Estimates from a network trained on simulations for materials that may not exist (not calculations)

| formula | space group | system | method | remark | result |
|---|---|---|---|---|---|
| glassy germanium-silicon-tellurium-selenium (26 at.% Ge, 16 at.% Si, 16 at.% Te and 42 at.% Se) | - | - | ML-r²SCAN+D3 | a learned potential made the glass | formation energy -0.17 eV atom⁻¹ |
| Sm2AgP2O | C2/m, No. 12 | - | ML-r²SCAN | 4f levels left out | estimated electronic band gap 0.09 eV |
| YCo5 contact to SiGe(110) | - | - | ML-r²SCAN with HSE06 band edges | this method failed a lab check | n-type Schottky barrier height 0.61 eV |
| CaSiC6 | P6/mmm | - | ML-r²SCAN+rVV10 | - | bulk elastic modulus 138 GPa |
| amorphous Ge24As18Sn7Te51 | - | - | ML-r²SCAN+rVV10 | a learned potential made the glass | dens. 5.45 g/cm3 |
| amorphous B0.9Al0.1O1.5 on 4H-SiC | - | - | ML-r²SCAN with hybrid band edges | a learned potential made the glass; this method failed a lab check | conduction band lineup (B0.9Al0.1O1.5 measured from 4H-SiC) 3.34 eV |
| tantalum hemicarbide (01-11) (P-3m1)/KAgO(101) (I4/mmm) | - | - | ML-r²SCAN+rVV10 | this method failed a lab check | work of separation 1.87 J/m^2 |
| CsRbSnSe3 | Pc, No. 7 | - | ML-r²SCAN | - | direction-averaged phonon thermal conductivity of the isotopically pure crystal at 300 K from the Boltzmann transport equation with r2SCAN 0.257 W/(m K) |
| ordered AgIn0.5Al0.5TeSe | C2, No. 5 | - | ML-r²SCAN+rVV10 | - | bulk elastic modulus 49.2 GPa |
| Ni3(BS3)2 | Pnnm, No. 58 | - | ML-r²SCAN+U | - | bulk elastic modulus 86 GPa |
| ordered CaGa1.5Al0.5Ge2 | P-4m2, No. 115 | - | ML-r²SCAN | - | shear modulus μ 18.7 GPa |
| Sc13Os9Te3 | Pmmn | neutral Sc vacancy, Sc-rich | ML-r²SCAN | - | energy of formation 2.34 eV |
| V6Co9CuNi5 | P6/mmm | (20-21) surface | ML-r²SCAN | - | workfunction 4.68 eV |
| Sr3RbHf4O12 | P4/mmm | - | ML-HSE06 | - | estimated electronic band gap 0.00 eV |
| I41md NbAs(001) on P-4m2 AlInP2(100) [zincblende (110)], fit 2 | - | - | ML-r²SCAN+rVV10 with HSE06 band edges | this method failed a lab check | n-type Schottky barrier height 1.16 eV |
| amorphous Hf46Fe42Ta12 oxide | - | - | ML-r²SCAN | a learned potential made the glass | low-frequency dielectric constant 18.1 |
| gallium antimonide/AlAs0.375Sb0.625 heterojunction, pseudomorphic on GaSb(001) | - | - | ML-HSE06 + spin-orbit coupling | this method failed a lab check | valence band lineup (GaSb measured from AlAs0.375Sb0.625) 0.56 eV |
| Mg4InPSe4 | Pmn2_1, No. 31 | - | ML-r²SCAN+rVV10 | - | me* 0.239 m₀ |
| Zn3Te2S | Cc | N on Te's site, in the growth that favours it most | ML-r²SCAN with HSE06 band edges | further charges may be stable | defect formation energy at mid-gap 1.66 eV |
| largely disordered RuSc on amorphous ZrO2 with 7 O/nm² between them | - | - | ML-r²SCAN | a learned potential made the glass | work of separation W_sep without relaxation 4.33 J/m^2 |
| aluminum phosphide (100) (F-43m) deposited on germanium(111) (Fd-3m) | - | - | ML-r²SCAN+rVV10 with HSE06 band edges | - | valence band lineup (AlP measured from Ge) -1.68 eV |
| Cmcm KCuO2(010) on P21/m MoTe2(001) | - | - | ML-r²SCAN+rVV10 | this method failed a lab check | work of separation 0.24 J/m^2 |
| LaAl0.75Y0.25O3/K0.5Na0.5Ta0.25Nb0.75O3 heterojunction, pseudomorphic on Ba0.5Sr0.5HfO3(001) | - | - | an ML model of a dielectric-dependent hybrid + spin-orbit coupling | this method failed a lab check | conduction band lineup (K0.5Na0.5Ta0.25Nb0.75O3 measured from LaAl0.75Y0.25O3) -2.88 eV |
| In4Sb3Te | P3m1, No. 156 | - | ML-r²SCAN, quasi-harmonic to first order | - | average linear CTE at 300 K (r2SCAN) 6.3 ppm/K |